# Machine-learning estimates (not calculations)

When a neutral vacancy on the nitrogen sublattice in CdSc2GeN4 (space group #121) (nitrogen chemical potential at its upper limit) is calculated with ML-r2SCAN meta-GGA, the formation energy E_f is 2.77 eV.
When CaLa2F8 (space group Fmm2) is calculated with ML-r2SCAN meta-GGA, the conduction-band effective mass is 19.2 m₀.